Estimated by a model fitted to DFT

the Pd4S(100) [P-42_1c]/ZnAl2O4(111) [Fd-3m] interface was studied in ML-r²SCAN+rVV10 (remark: this method failed a lab check: work of separation), where its work of separation equals 2.65 J m-2.

Within ML-r²SCAN+rVV10, the Co2Si(001) [Pnma]/PtGe2(010) [Pnnm] interface is found to have a work of separation of 2.77 J m-2.